Surrogate-model predictions

tetragonal dihafnium silicide (001)/orthorhombic ZrPtGe(001) was studied in ML-estimated r²SCAN+rVV10, where its ideal work of separation equals 4.1 J m⁻². I41/amd GdVO4(100) on Fm-3m ZrO2(111) was studied in ML-estimated r²SCAN+rVV10, where its ideal work of separation equals 1.21 J m⁻². P3121 IrGe4(10-11) on Pa-3 PdSb2(100) was studied in ML-estimated r²SCAN+rVV10, where its ideal work of separation equals 1.47 J m⁻². tetragonal zinc tin arsenide (100)/half-Heusler VFeSb(100) was studied in ML-estimated r²SCAN+rVV10, where its ideal work of separation equals 2.45 J m⁻². Within ML-estimated r²SCAN+rVV10, marcasite-type copper diselenide (010)/fcc palladium(111) is found to have an ideal work of separation of 1.98 J m⁻². face-centered cubic silver(111)/tetragonal copper gallium diselenide (103) was studied in ML-estimated r²SCAN+rVV10 (remark: this method failed a lab check: work of separation), where its ideal work of separation equals 1.08 J m⁻². rhombohedral barium hexafluorotitanate (01-12)/orthorhombic scandium aluminate (100) was studied in ML-estimated r²SCAN+rVV10, where its ideal work of separation equals 1.33 J m⁻². Within ML-estimated r²SCAN+rVV10, Pnma PdGe(111) on R-3m RbHoO2(10-11) (remark: this method failed a lab check: work of separation) is found to have an ideal work of separation of 1.07 J m⁻². Within ML-estimated r²SCAN+rVV10, B2 TiRe(110)/orthorhombic tetraindium tritelluride (010) (remark: this method failed a lab check: work of separation) is found to have an ideal work of separation of 1.55 J m⁻². Pt3Sn(111) on lead tungstate (001) was studied in ML-estimated r²SCAN+rVV10 (remark: this method failed a lab check: a work of adhesion's change between two substrates), where its ideal work of separation equals 0.71 J m⁻². hexagonal cobalt(0001)/face-centered cubic nickel(110) was studied in ML-estimated r²SCAN+rVV10, where its ideal work of separation equals 3.87 J m⁻². Pm-3m MgAu(110) on P21/c SrBiO3(10-1) was studied in ML-estimated r²SCAN+rVV10 (remark: this method failed a lab check: work of separation), where its ideal work of separation equals 2.21 J m⁻². tetragonal manganese aluminum (001)/ZrSi2-type hafnium digermanide (010) was studied in ML-estimated r²SCAN+rVV10, where its ideal work of separation equals 3.32 J m⁻². cubic Mg3NF3(100)/cubic LuNiSb(110) was studied in ML-estimated r²SCAN+rVV10, where its ideal work of separation equals 0.86 J m⁻². Within ML-estimated r²SCAN+rVV10, yttrium(0001) on BaO-terminated barium stannate (001) (remark: this method failed a lab check: a work of adhesion's change between two substrates) is found to have an ideal work of separation of 1.32 J m⁻². hexagonal niobium disilicide (10-10)/rhombohedral calcium cyanamide (11-20) was studied in ML-estimated r²SCAN+rVV10 (remark: this method failed a lab check: work of separation), where its ideal work of separation equals 1.23 J m⁻².